Learned estimates of DFT results for possibly hypothetical materials:

When strontium pyrovanadate (C2/m, no. 12) is calculated with ML-r2SCAN meta-GGA (remark: without LO-TO splitting), the highest-frequency Γ mode without LO–TO splitting is 939 1/cm.

We ran ML-r²SCAN+rVV10 on a-Ge$_{27}$S$_{66}$Se$_7$ (remark: a learned potential made the glass) and found that its density is 2.68 g/cm^3.

We ran ML-r2SCAN meta-GGA on Cs$_3$Ti$_2$ON$_3$ (Pnma, no. 62) (at 300 K) and found that its monoisotopic lattice thermal conductivity is 1.72 W/m·K.

When TiNbAlC (11-22) (P6$_3$mc, no. 186) is calculated with ML-RPBE, the *OOH adsorption energy ΔE from RPBE is 1.78 eV.

We ran ML-r²SCAN with HSE06 band edges on S on O's site in BeO (P63mc) (in the growth that favours it most) (remark: further charges may be stable) and found that its formation energy (E$_F$ = E$_g$/2) is 3.31 eV.

We ran ML-r²SCAN+rVV10 on C$_{14}$H$_{16}$BrNO$_2$ (P2$_1$, no. 4) and found that its conduction-band effective mass is 6.6 m_e.

When a-Si$_{0.74}$Ti$_{0.26}$O$_2$ is calculated with an ML model of a learned potential, the density is 2.46 g/cm^3.

We ran ML-r2SCAN meta-GGA on a-Bi$_{0.51}$Ga$_{0.49}$O$_{1.5}$ (remark: a learned potential made the glass) and found that its low-frequency dielectric constant is 19.0.

We ran ML-HSE06 hybrid DFT on ordered Mg$_{0.5}$Cd$_{0.25}$Zn$_{0.25}$Te (I-4, no. 82) and found that its predicted band gap is 2.57 eV.

When ordered Sr$_{0.8}$Ca$_{0.2}$O (C2/m, no. 12) is calculated with ML-r2SCAN meta-GGA, the predicted band gap is 3.86 eV.

When Ir(001) on a NaCl(001) substrate is calculated with ML-r²SCAN+rVV10 with HSE06 band edges, the barrier height Φ$_{Bn}$ is 3.17 eV.

We ran ML-r²SCAN and r²SCAN+rVV10 on ZnSnSbP (Cc, no. 9) and found that its static dielectric constant ε$_0$ is 16.0.

We ran ML-G0W0 with spin-orbit coupling on Rb$_8$Ce$_3$HfBr$_{24}$ (R-3, no. 148) and found that its predicted band gap is 3.36 eV.

We ran ML-r2SCAN meta-GGA on SrAl2H (P3m1) and found that its predicted band gap is 0.00 eV.

We ran ML-r²SCAN+rVV10 with HSE06 band edges on a film of TiAl(110) [P4/mmm] on SiO$_2$(110) [I-42d], coincidence cell 2 (remark: this method failed a lab check) and found that its barrier height Φ$_{Bn}$ is 2.74 eV.

We ran ML-r2SCAN meta-GGA on Pd$_2$As on top of ZnO(10-10) and found that its specific interfacial energy is 1.19 J/m2.

When lanthanum oxysulfide (P-3m1, no. 164) (temperature: 300) is calculated with ML-r²SCAN+rVV10, the directionally averaged lattice thermal conductivity κ$_l$ at room temperature for a monoisotopic composition (Peierls–Boltzmann equation, r2SCAN) is 11.6 W/m·K.

When the CaS(100) [Fm-3m]/ZnS(100) [F-43m] interface, coincidence cell 2 is calculated with ML-r²SCAN+rVV10 (remark: this method failed a lab check), the ideal work of separation (W$_{sep}$) is 0.82 J/m2.

When W$_2$B on top of AlSb(110) is calculated with ML-r2SCAN meta-GGA, the specific interfacial energy is 1.83 J/m2.

When a largely disordered BeTl/amorphous HfO$_2$ stack is calculated with ML-r2SCAN meta-GGA (remark: a learned potential made the glass; this method failed a lab check), the effective work function (EWF) is 3.59 eV.

When potassium telluride (Fm-3m, no. 225) is calculated with ML-r²SCAN+rVV10 (remark: without LO-TO splitting), the highest-frequency Γ mode without LO–TO splitting is 120 1/cm.

When In(101) on WO2(100) (tugarinovite structure) is calculated with ML-r²SCAN+rVV10 (remark: this method failed a lab check), the separation work is 0.99 J/m2.

We ran ML-r²SCAN+rVV10 on a-Y$_{0.43}$Al$_{0.4}$Nb$_{0.17}$O$_{1.67}$ (remark: a learned potential made the glass) and found that its density is 4.51 g/cm^3.

When InSe monolayer in contact with Pb(111) is calculated with ML-r²SCAN+rVV10 with HSE06 band edges (remark: this method failed a lab check), the barrier height Φ$_{Bn}$ is 0.09 eV.